Estimates, from a fitted model

# ML-estimated band gap [electron volts]; ML-estimated heat conductivity [W/(m K)]
CoH10SO9 4.09 1.7
InP0.8Sb0.2 0.91 9
Be3Bi2 0.22 7.1
EuErAgSe3 1.79 1.0
N3PSr2 3.39 3.6
Ba0.4Zn0.6Se 2.54 0.9
K2TeCl4 2.57 0.66
Zn2SnSb2 0.36 2.8
Na2NiS2 1.26 2.4
GdCrMoO6 2.01 2.4
In1.95Ga0.05O3 3.34 9
BaFeSF 1.68 2.3
Mg0.06Cd0.94SiP2 2.23 11
Ba2CrSbSe5 (Cmc21) 1.05 0.57
Sc2V0.06Zn0.94Se4 1.39 2.3
Zr0.91Ti0.09O2 4.31 3.9